1. cubic K2O(110) deposited on tetragonal CuAlS2(110): ML-r²SCAN+rVV10 with HSE06 band edges valence-band edge of K2O above that of CuAlS2 0.10 eV
2. tetragonal BaTiO3(100) deposited on cubic Y3Al5O12(110): ML-r²SCAN+rVV10 with HSE06 band edges valence-band edge of BaTiO3 above that of Y3Al5O12 0.56 eV
3. cubic NaBr(100) deposited on trigonal AgScSe2(10-10): ML-r²SCAN+rVV10 with HSE06 band edges valence-band edge of NaBr above that of AgScSe2 -2.42 eV
4. orthorhombic Ca2SiO4(110) deposited on cubic Si(111), lattice match 3: ML-r²SCAN+rVV10 with HSE06 band edges valence-band edge of Ca2SiO4 above that of Si -3.37 eV
5. orthorhombic ScAlN2(110) [wurtzite (10-10)] deposited on tetragonal SrWO4(112): ML-r²SCAN+rVV10 with HSE06 band edges valence-band edge of ScAlN2 above that of SrWO4 2.75 eV
6. tetragonal Ba2CaWO6(112) deposited on cubic RuSi(110): ML-r²SCAN+rVV10 with HSE06 band edges valence-band edge of Ba2CaWO6 above that of RuSi -3.51 eV
7. cubic Si(111) deposited on cubic SrTiO3(100): ML-r²SCAN+rVV10 with HSE06 band edges valence-band edge of Si above that of SrTiO3 2.58 eV
8. cubic Dy2O3(110) deposited on tetragonal BaSrTi2O6(100) [perovskite (110)]: ML-r²SCAN+rVV10 with HSE06 band edges (remark: 4f levels left out) valence-band edge of Dy2O3 above that of BaSrTi2O6 -0.11 eV